Estimates for ideal, clean interfaces

With estimated r2SCAN+rVV10, we obtain for the interface between Zr(0001) and TiN(110) (rock salt structure) (remark: this method has passed no lab check, and failed one on pairs that react) an interface separation energy of 4.22 J/m².